Estimated by a model fitted to DFT

With estimated r²SCAN+rVV10, we obtain for Pnma Ir3Si4(100) on Cmcm ZrSi(010) an interfacial work of separation of 2.77 J/m².
With estimated r²SCAN+rVV10, we obtain for P-3m1 Ag2F(10-10) on Pnma Nb2C(100) an interfacial work of separation of 3.27 J/m².
Calculations on cubic SrTl (111) on top of hexagonal TaB2 (0001) with estimated r²SCAN+rVV10 yield an interfacial work of separation of 2.47 J/m².
Calculations on tetragonal MnIr (110) on top of cubic NaCl (110) with estimated r²SCAN+rVV10 (remark: this method failed a lab check: work of separation) yield an interfacial work of separation of 0.74 J/m².
Calculations on orthorhombic HfSi2 (021) on top of hexagonal CrSb (0001) with estimated r²SCAN+rVV10 yield an interfacial work of separation of 2.73 J/m².
Calculations on R-3c TeO3(01-12) on I4/mmm Ba2HfS4(001) with estimated r²SCAN+rVV10 yield an interfacial work of separation of 1.91 J/m².
Calculations on orthorhombic LaInO3 (001) on top of hexagonal SrP (10-10) with estimated r²SCAN+rVV10 yield an interfacial work of separation of 1.82 J/m².
With estimated r²SCAN+rVV10, we obtain for orthorhombic VB (010) on top of orthorhombic TiGe2 (001) an interfacial work of separation of 4.16 J/m².
With estimated r²SCAN+rVV10, we obtain for cubic BAs (110) on top of monoclinic BiVO4 (11-1) an interfacial work of separation of 1.28 J/m².
Calculations on fcc Cu (111) on top of hexagonal Co (10-11) with estimated r²SCAN+rVV10 yield an interfacial work of separation of 4 J/m².
With estimated r²SCAN+rVV10, we obtain for Fm-3m Pd(110) on Pnma ZrGe(001) an interfacial work of separation of 3.66 J/m².
With estimated r²SCAN+rVV10, we obtain for Ag (111) on top of Bi2O3 (010) (remark: this method failed a lab check: a work of adhesion's change between two substrates) an interfacial work of separation of 0.6 J/m².
With estimated r²SCAN+rVV10, we obtain for I4/mcm Mo2B(211) on Pm-3m CsCl(100) (remark: this method failed a lab check: work of separation) an interfacial work of separation of 0.78 J/m².
With estimated r²SCAN+rVV10, we obtain for I4/mmm Ca4As2O(001) on P42/mnm NiF2(110) an interfacial work of separation of 0.78 J/m².
With estimated r²SCAN+rVV10, we obtain for rhombohedral Y2C (0001) on top of rhombohedral Ge4As2Te7 (0001) (remark: this method failed a lab check: work of separation) an interfacial work of separation of 2 J/m².
Calculations on B2 TmTl (111) on top of L12 VRh3 (110) with estimated r²SCAN+rVV10 yield an interfacial work of separation of 4.01 J/m².
With estimated r²SCAN+rVV10, we obtain for tetragonal ZrSiSe (001) on top of hexagonal Ta2AlC (0001) an interfacial work of separation of 2.36 J/m².
Calculations on I-4 Zr3Te(110) on I4/mmm Sr3Ti2O7(001) with estimated r²SCAN+rVV10 (remark: this method failed a lab check: work of separation) yield an interfacial work of separation of 2.1 J/m².
With estimated r²SCAN+rVV10, we obtain for Pd (001) on top of TaC (001) (remark: this method has passed no lab check, and failed one on pairs that react) an interfacial work of separation of 3.32 J/m².
With estimated r²SCAN+rVV10, we obtain for Fm-3m Ni(100) on Fm-3m LaTe(100) an interfacial work of separation of 2.44 J/m².
Calculations on body-centered cubic Na (110) on top of orthorhombic LaLuO3 (100) with estimated r²SCAN+rVV10 (remark: this method failed a lab check: work of separation) yield an interfacial work of separation of 0.72 J/m².
With estimated r²SCAN+rVV10, we obtain for Nb(110) on TaB(111) (CrB structure) (remark: this method has passed no lab check, and failed one on pairs that react) an interfacial work of separation of 4.76 J/m².
With estimated r²SCAN+rVV10, we obtain for hexagonal MoP (0001) on top of tetragonal CdGeAs2 (110) (remark: this method failed a lab check: work of separation) an interfacial work of separation of 3.32 J/m².
With estimated r²SCAN+rVV10, we obtain for hexagonal PdTe (0001) on top of CdI2-type PdTe2 (0001) an interfacial work of separation of 1.81 J/m².
Calculations on B2 NdCd (100) on top of B32 LiGa (111) with estimated r²SCAN+rVV10 yield an interfacial work of separation of 1.65 J/m².
Calculations on P-6m2 NbN(10-10) on I4/m Ta4N5(100) with estimated r²SCAN+rVV10 yield an interfacial work of separation of 2.16 J/m².
With estimated r²SCAN+rVV10, we obtain for R3m NiS(11-20) on P-3m1 SnS2(0001) (remark: this method failed a lab check: work of separation) an interfacial work of separation of 0.27 J/m².
Calculations on Na (110) on top of CeO2 (111) with estimated r²SCAN+rVV10 (remark: this method failed a lab check: a work of adhesion's change between two substrates) yield an interfacial work of separation of 1.24 J/m².
Calculations on Mo (110) on top of Pd2Si (11−21) with estimated r²SCAN+rVV10 (remark: this method has passed no lab check, and failed one on pairs that react) yield an interfacial work of separation of 3.97 J/m².
Calculations on Pm-3m BaNbO3(110) on Fm-3m Au(111) with estimated r²SCAN+rVV10 yield an interfacial work of separation of 1.28 J/m².
Calculations on orthorhombic Ag2GeS3 (110) on top of cubic SrF2 (111) with estimated r²SCAN+rVV10 yield an interfacial work of separation of 0.37 J/m².
With estimated r²SCAN+rVV10, we obtain for cubic BaO (100) on top of orthorhombic FeP2 (010) an interfacial work of separation of 0.51 J/m².